Source of all values: a machine-learned model estimating the named method's output, not calculations or measurements. Some random noise has been added.

For a beryllium-on-magnesium substitution next to interstitial zirconium (Be_Mg–Zr_i) in magnesium oxide (Fm-3m), the binding energy of the complex for neutral defects (energy cost of separating the pair) expected from ML-DFT-HSE06 is 3.93 eV.
The ML-DFT-HSE06 result for the complex binding energy (positive means attraction) for neutral defects of F at an interstitial site neighboring vanadium at an interstitial site in diamond-cubic germanium is 1.8 eV.
If you need the Eb (neutral pair from neutral constituents, energy cost of separating the pair) for Fe replacing Si paired with Se replacing Si in zinc-blende SiGe (long-range-ordered alloy), ML-DFT-HSE06 gives 1.7 eV.
Question: For the iron–sulfur complex (Fe<sub>i</sub>–S<sub>Si</sub>) in zinc-blende Si<sub>0.5</sub>Ge<sub>0.5</sub> (atomically ordered alloy), what is the binding energy (positive if they attract) (between neutral defects) in ML-DFT-HSE06? Answer: 1.2 eV.
ML-DFT-r2SCAN | one Fe atom in an interstitial position at an interface site in the Zr0.9Al0.1O1.95/Si(001) stack (remark: an idealized interface; a learned potential made the glass) | best-site segregation energy (interface minus semiconductor interior) | 0.1 eV
For the relaxed separation work (lower of the values for leaving the impurity on the film or on the substrate) for the Sb(0001)/C54-structured TiSi2(001) interface with H impurities at 1.2e15 cm⁻² (remark: this method has passed no lab check, and failed one on pairs that react), the ML-r2SCAN+rVV10 value is about 0.6 J/m².
Result for the NiSb (NiAs type)/SiGe(001) heterointerface hosting N at a site normally held by Si (remark: an idealized interface), ML-DFT-r2SCAN level, best-site segregation energy (interface minus semiconductor interior): -1.0 eV.
Within the ML-DFT-HSE06 approximation, the binding energy of the complex for neutral defects (positive if bound) for the Co–Zr complex (Co_Mg–Zr_i) in B1 MgO takes the value 6.5 eV.
For a system consisting of the Mo(110)-on-Si-terminated CoSi(111) interface carrying H at a dose of 1.1e15 cm^-2 (remark: not checked against measurements), the ML-DFT-r2SCAN relaxed film-substrate work of separation is 2.22 J/m².
Density functional theory with ML-DFT-r2SCAN puts the interface segregation energy (referenced to the dopant inside the semiconductor, negative if the best interface site attracts it) for interstitial Ti placed at the GdSi (FeB type)-on-Ge(110) interface (remark: an idealized interface) at -3.7 eV.
The predicted segregation energy per atom (most stable interface position minus a position inside the semiconductor) for an interstitial Ti atom at the plane of contact between LaH2 and Si(111) (remark: an idealized interface), using ML-DFT-r2SCAN, is about -0.5 eV.
In the case of interstitial F next to interstitial vanadium in zinc-blende SiGe (F-43m, an ordered alloy), the binding energy (positive if they attract) (between neutral defects) from ML-DFT-HSE06 is about 1.3 eV.
The ML-r2SCAN+rVV10 prediction for the relaxed work of adhesion of B-terminated HfB2(0001) coated with Cu(111), with H impurities at 6.5e14 cm⁻² at the boundary (remark: this method has passed no lab check, and failed one on pairs that react) is about 2.3 J/m².
ML-DFT-r2SCAN | a single Zn interstitial at the interface of HfGe2 on Si(110) (remark: an idealized interface) | interface segregation energy (lowest-energy interface site minus semiconductor bulk site) | -2.13 eV
Within the ML-DFT-r2SCAN approximation, the dopant segregation energy (positive if the dopant prefers the semiconductor interior to every interface site) for the Mn interstitial at the interface that SiGe(001) forms with La0.9Ga0.1O1.5 (remark: an idealized interface; a learned potential made the glass) takes the value -0.3 eV.
Note that the ML-DFT-r2SCAN segregation energy (final minus initial energy as the dopant leaves the semiconductor interior for the best interface site) for interstitial Cr at the plane of contact between LaZn4 and Si(001) (remark: an idealized interface) is about -2.1 eV.
Applied to an interstitial Cl atom at the junction of Pt2Si (ThH2 type) and Si(111) (remark: an idealized interface), ML-DFT-r2SCAN gives the best-site segregation energy (interface minus semiconductor interior) as -0.6 eV.
Checked the ML-DFT-HSE06 binding energy of the complex (neutral defects, positive means attraction) for tellurium on a lattice site adjacent to gold on a lattice site (TeGe–AuGe) in α-germanium and got 1.4 eV.
